Estimates from a network trained on simulations for real and hypothetical materials (not calculations).

## 1L SnSe/TiN(110)
ML-r2SCAN+rVV10 with HSE06 band edges results
remark: this method failed a lab check
electron barrier: 0.80 eV

## monolayer MoS2 on Ta(100)
ML-r2SCAN+rVV10 with HSE06 band edges results
remark: this method failed a lab check
electron barrier: 0.91 eV

## 1L arsenene/Pb(111)
ML-r2SCAN+rVV10 with HSE06 band edges results
remark: this method failed a lab check
electron barrier: 0.59 eV

## monolayer SnO on RuO2(110)
ML-r2SCAN+rVV10 with HSE06 band edges results
remark: this method failed a lab check
electron barrier: 2.32 eV

## monolayer PbI2 on Ti3C2Cl2
ML-r2SCAN+rVV10 with HSE06 band edges results
remark: this method failed a lab check
electron barrier: 0.38 eV

## 1L phosphorene/1T-TaS2
ML-r2SCAN+rVV10 with HSE06 band edges results
remark: this method failed a lab check
electron barrier: 1.18 eV

## 1L ZrS3/Ti(10-11)
ML-r2SCAN+rVV10 with HSE06 band edges results
remark: this method failed a lab check
electron barrier: -0.04 eV

## 1L SnS2/Mo(111)
ML-r2SCAN+rVV10 with HSE06 band edges results
remark: this method failed a lab check
electron barrier: 0.77 eV

## 1L MoSe2/AuAl2(111)
ML-r2SCAN+rVV10 with HSE06 band edges results
remark: this method failed a lab check
electron barrier: 0.64 eV

## 1L WSSe (S side down)/Ag(100)
ML-r2SCAN+rVV10 with HSE06 band edges results
remark: this method failed a lab check
electron barrier: 0.39 eV

## 1L MoSi2N4/Pd(100)
ML-r2SCAN+rVV10 with HSE06 band edges results
remark: this method failed a lab check
electron barrier: 0.50 eV

## monolayer PtTe2 on HfSiS
ML-r2SCAN+rVV10 with HSE06 band edges results
remark: this method failed a lab check
electron barrier: 0.82 eV

## 1L α-In2Se3 (tetrahedral In down)/In(101)
ML-r2SCAN+rVV10 with HSE06 band edges results
remark: this method failed a lab check
electron barrier: 0.15 eV

## monolayer ZrS3 on Nb2CS2
ML-r2SCAN+rVV10 with HSE06 band edges results
remark: this method failed a lab check
electron barrier: 1.04 eV

## monolayer HfSe2 on PdTe2
ML-r2SCAN+rVV10 with HSE06 band edges results
remark: this method failed a lab check
electron barrier: 0.27 eV

## 1L phosphorene/Fe(100)
ML-r2SCAN+rVV10 with HSE06 band edges results
remark: this method failed a lab check
electron barrier: 0.71 eV

## 1L SnS/TiSe2
ML-r2SCAN+rVV10 with HSE06 band edges results
remark: this method failed a lab check
electron barrier: 1.88 eV

## monolayer ZrSe3 on NbS2
ML-r2SCAN+rVV10 with HSE06 band edges results
remark: this method failed a lab check
electron barrier: 1.13 eV

## 1L GaS/Sc(0001)
ML-r2SCAN+rVV10 with HSE06 band edges results
remark: this method failed a lab check
electron barrier: 1.62 eV

## monolayer MoTe2 on NbSe2
ML-r2SCAN+rVV10 with HSE06 band edges results
remark: this method failed a lab check
electron barrier: 1.37 eV

## 1L Sb2Te3/Ti(10-10)
ML-r2SCAN+rVV10 with HSE06 band edges results
remark: this method failed a lab check
electron barrier: -0.06 eV

## 1L MoSi2N4/V(110)
ML-r2SCAN+rVV10 with HSE06 band edges results
remark: this method failed a lab check
electron barrier: 0.06 eV

## 1L MoSe2/NbS2
ML-r2SCAN+rVV10 with HSE06 band edges results
remark: this method failed a lab check
electron barrier: 1.76 eV

## 1L GaTe/TiSe2
ML-r2SCAN+rVV10 with HSE06 band edges results
remark: this method failed a lab check
electron barrier: 1.67 eV